Neural-network predictions for possibly hypothetical materials (not first-principles results).

At the ML-RPBE level, a (010)-oriented W3Ba7O2 surface in Cmmm, no. 65 shows a RPBE ΔE_ads(*C) of 3.0 eV.
According to ML-DFT-r2SCAN, Mg3Te4O11 in P-1, no. 2 has a static relative permittivity of 13.
According to ML-DFT-r2SCAN, thallium in silver at 650 K has a Gibbs free energy of grain boundary segregation of -0.2 eV.
At the ML-r2SCAN+rVV10 with HSE06 band edges level, the S vacancy (V_S) in zinc indium sulfide (ZnIn2S4) in I-42m, no. 121 (growth conditions most conducive to defect formation) (remark: further charges may be stable) shows a defect formation energy E^f for a mid-gap Fermi level of 1.3 eV.
According to ML-DFT-r2SCAN, HfMg4N4 in P-1, no. 2 has a static relative permittivity of 13.
At the ML-DFT-r2SCAN level, a dilute Ta dopant in bismuth (Bi) in I41/amd, no. 141 shows an enthalpy of dissolution of the solute from its elemental form of 2.5 eV.
According to ML-DFT-r2SCAN, a (010)-oriented CaGeSb2 surface in Cmcm, no. 63 has a vacuum work function of 4.4 eV.
According to ML-r2SCAN+rVV10, hexagonal PdTe(0001) on top of orthorhombic perovskite KNbO3(010) (remark: this method failed a lab check) has an interfacial work of separation of 0.5 J m⁻².